Estimates from a network trained on simulations for possibly hypothetical materials (not calculations):

Crystal; Symmetry; System; Method; Frequency below which heat is carried (50%) [cm-1]
La₃LuBeS₇; P6₃, no. 173; T = 300 K; ML-DFT-r2SCAN; 34.9
GaAl(PO₄)₂; C2, no. 5; T = 300 K; ML-DFT-r2SCAN; 71.6
CdOF₃; C2/c, no. 15; T = 300 K; ML-r²SCAN+rVV10; 41.3
Co₂BaS₄; Fd3̄m, no. 227; T = 300 K; ML-DFT-r2SCAN; 60.1
Lu₂SnS₅; Pbam, no. 55; T = 300 K; ML-DFT-r2SCAN; 46.2
Na₆TaAlTeO₁₀; P2₁, no. 4; T = 300 K; ML-DFT-r2SCAN; 55.1
CoSeF6; R-3; at 300 K; ML-r²SCAN+U; 60.6
C9H19O5P; P-1; at 300 K; ML-DFT-r2SCAN; 47.0
SrHo₂O₄; Fd3̄m, no. 227; T = 300 K; ML-r²SCAN+U; 46.1
Sr₂YTaO₆ (strontium yttrium tantalate); P4/nbm, no. 125; T = 300 K; ML-DFT-r2SCAN; 64.0
CuIn₅S₈; F4̄3m, no. 216; T = 300 K; ML-DFT-r2SCAN; 32.9
PbAl₂O₄ (lead aluminate); P6₃, no. 173; T = 300 K; ML-DFT-r2SCAN; 75.4
AlHfTaO₆; P4₂nm, no. 102; T = 300 K; ML-r²SCAN+U; 69.7
Tl₂MnWO₆; Fm3̄m, no. 225; T = 300 K; ML-r²SCAN+U; 60.6
Y₃Sc₅Se₆S₆; P1, no. 1; T = 300 K; ML-DFT-r2SCAN; 46.3
K₂SrCdSb₂; P2, no. 3; T = 300 K; ML-r²SCAN+rVV10; 28.1
CuSc5S8; F-43m; at 300 K; ML-DFT-r2SCAN; 44.5
ZnY₂Se₂S₂; C2, no. 5; T = 300 K; ML-r²SCAN+rVV10; 38.8
NiFe₂F₈; C2, no. 5; T = 300 K; ML-r²SCAN+U; 65.8
SeAs3O9; Cc; at 300 K; ML-r²SCAN+U; 40.3
Cs₆Cd₆Te₁₁; Pmc2₁, no. 26; T = 300 K; ML-r²SCAN+rVV10; 17.7
BaPSe₂F; P1̄, no. 2; T = 300 K; ML-r²SCAN+rVV10; 30.6
MgZnSi₂P₄; I4̄, no. 82; T = 300 K; ML-DFT-r2SCAN; 54.3
Mg₄SiGeO₈; Pbcn, no. 60; T = 300 K; ML-DFT-r2SCAN; 89.6